ML-HSE06 with spin–orbit coupling predicts that an In0.75Ga0.25As0.8125Sb0.1875/In0.25Al0.75As0.375Sb0.625 heterostructure (substrate: GaSb(001)) (remark: this method failed a lab check) has a hole barrier from the first layer into the second of 0.07 eV.

ML-r²SCAN predicts that amorphous Al84Mg11Si5 oxide (remark: a learned potential made the glass) has a formation energy of -3.08 eV/atom.

ML-r2SCAN+U gives Rb2AcPuO6 [Fm-3m] a bulk modulus of 95 GPa.

ML-r²SCAN gives iridium dissolved at low concentration in body-centered tetragonal indium a heat of solution from its element of 0.75 eV.

ML-r2SCAN+rVV10 gives the Ce (111)/MgO (110) interface (remark: this method failed a lab check) a work of separation of 2.17 J/m².

ML-r2SCAN+rVV10 predicts that Ge4H4Al2O6 [P21/c] has a bulk modulus of 33.2 GPa.

ML-r2SCAN+U predicts that LiMoHfO4 [Pnma] has a bulk modulus of 139 GPa.

ML-r2SCAN+rVV10 predicts that AgIr2F12 [P-1] (remark: without LO-TO splitting) has a highest zone-center phonon frequency of 713 cm-1.

ML-r²SCAN predicts that Li3SF [Pm-3m] has a hole mass of 0.99 m_e.

ML-r²SCAN predicts that In3SiTe4 [C222] has an estimated band gap of 0.00 eV.

an ML model of a dielectric-dependent hybrid with spin–orbit coupling gives a β-AlIn0.5Ga0.5O3/β-Al0.5In0.25Ga1.25O3 heterostructure (substrate: β-Al0.25Ga1.75O3(010)) (remark: this method failed a lab check) a hole barrier from the first layer into the second of -0.13 eV.

an ML model of a learned potential gives amorphous Sb17Ge8Se75 a density of 4.63 g/cm³.

ML-r2SCAN+rVV10 gives the (111) surface of Ti5SnN2 [Cmmm] a work function of 4.10 eV.

ML-r2SCAN+rVV10 gives cubic Laves phase SrPt2(331) a work function of 3.14 eV.

ML-r2SCAN+rVV10 gives Ca3Si2Sb2 [C2/m] a plasma frequency of 2.51 eV.

ML-r²SCAN gives NaAu3TiSe4 [P-43m] a mean electron effective mass of 0.29 m_e.

ML-r²SCAN gives Zr4Co2In4Ge [P2/m] an estimated band gap of 0.00 eV.

ML-r²SCAN gives amorphous 59Al2O3-23Lu2O3-18Y2O3 (mol%) (remark: a learned potential made the glass) a static dielectric constant of 11.7.

ML-r²SCAN predicts that MoAg7Ge8As12P4 [P1] has a bulk modulus of 66 GPa.

ML-r²SCAN predicts that WRh3 on InGaP2(001) has an interface energy of 0.13 J/m².

ML-r²SCAN predicts that CaB12O19(10-10) [P63/mmc] has an ionization energy of 7.16 eV.

ML-HSE06 with spin–orbit coupling gives In0.3125Ga0.6875P/AlAs0.5625P0.4375 on GaAs(001) (remark: this method failed a lab check) a hole barrier from the first layer into the second of 0.30 eV.

ML-r²SCAN gives YPt3Sn [I4mm] a phonon-limited resistivity at 300 K of 28.4 μΩ cm.

ML-r²SCAN predicts that Ti3Co4Al [R-3m] has a bulk modulus of 172 GPa.

ML-HSE06 with spin–orbit coupling predicts that In0.25Ga0.75As0.125P0.875/Al0.75Ga0.25As0.75P0.25 on AlAs0.875Sb0.125(001) (remark: this method failed a lab check) has a hole barrier from the first layer into the second of 0.18 eV.

ML-HSE06 predicts that a-Sb18As7Se75 (remark: a learned potential made the glass) has an estimated gap without tail states of 1.60 eV.

ML-r²SCAN gives a-Sr0.57Si0.43O0.97N0.306 (remark: a learned potential made the glass) a formation energy of -2.67 eV/atom.

ML-r²SCAN predicts that selenium dissolved at low concentration in Pd (palladium) [Fm-3m] has a heat of solution from its element of -0.06 eV.

ML-r²SCAN gives Bi4CuO9 [P2/c] a mean lattice thermal conductivity with one isotope of each element at 300 K by the Boltzmann equation in r2SCAN of 1.76 W/(m K).

ML-r2SCAN and PBEsol+U predicts that RbMgAlS3 [I222] has an electronic permittivity of 3.73.

ML-r²SCAN gives ordered GeAl0.5Ga0.5 [P63/mmc] a phonon-limited resistivity at 300 K of 31.8 μΩ cm.

ML-r2SCAN+rVV10 with HSE06 band edges predicts that a N dopant on a Te site in CdAlSbTe [R3m] (remark: further charges may be stable) has a transition level above valence band (0/-1) of 0.03 eV.